Q: What does ML-r2SCAN give for a (10-11) slab of Sr3In4O9 [#155]?
A: The predicted Eg,surf is 1.90 eV.

Q: What does ML-r2SCAN+rVV10 give for a (0 1 1) slab of Sc(NH3)I3 [#2]?
A: The predicted Eg,surf is 2.33 eV.

Task: estimate the ML-r2SCAN+U result for a (0 1 1) slab of CaMnP2O7 [#2].
Answer: predicted Eg,surf 4.25 eV

Task: estimate the ML-r2SCAN result for the (100) surface of Ba2Cu(PO4)2 [C2/m].
Answer: predicted Eg,surf 1.58 eV

Task: estimate the ML-r2SCAN+rVV10 result for a (3 1 2) slab of BaBi2O4 [#63].
Answer: predicted Eg,surf 1.69 eV

Q: What does ML-r2SCAN give for a (0 1 0) slab of TlO(OH) [#62]?
A: The predicted Eg,surf is 0.61 eV.

Q: What does ML-r2SCAN+U give for the (110) surface of SnSeO3 [Pnma]?
A: The predicted Eg,surf is 3.01 eV.

Task: estimate the ML-r2SCAN result for a (0 2 1) slab of C10H6N2O4S [#2].
Answer: predicted Eg,surf 1.52 eV